Estimated by a model fitted to DFT

ML-predicted r²SCAN+rVV10 run on rock-salt GdSb(100)/cubic BAs(100) interface (remark: this method failed a lab check: work of separation) finished: interface separation energy = 1.4 J/m^2
ML-predicted r²SCAN+rVV10 run on Pm-3m NdCd(110) on C2/m CuAl(10-1) finished: interface separation energy = 2.3 J/m^2
ML-predicted r²SCAN+rVV10 run on β-Mo2N(101)/tetragonal CoPt(100) interface finished: interface separation energy = 4.7 J/m^2
ML-predicted r²SCAN+rVV10 run on Cu(001)/LaInO3(001) interface (remark: this method failed a lab check: a work of adhesion's change between two substrates) finished: work of interfacial separation per unit area = 1.5 J/m^2
ML-predicted r²SCAN+rVV10 run on hexagonal FeSn(10-10)/orthorhombic BaMgF4(010) interface (remark: this method failed a lab check: work of separation) finished: interface separation energy = 0.3 J/m^2
ML-predicted r²SCAN+rVV10 run on cubic CoSi2(110)/cubic Laves phase YPt2(111) interface finished: interface separation energy = 3.4 J/m^2
ML-predicted r²SCAN+rVV10 run on rhombohedral LiPb(11-20)/orthorhombic InGaN2(010) [wurtzite (10-10)] interface (remark: this method failed a lab check: work of separation) finished: interface separation energy = 1.5 J/m^2
ML-predicted r²SCAN+rVV10 run on Mo(110) on MgF2(100) (rutile structure) (remark: this method failed a lab check: a work of adhesion's change between two substrates) finished: work of interfacial separation per unit area = 0.6 J/m^2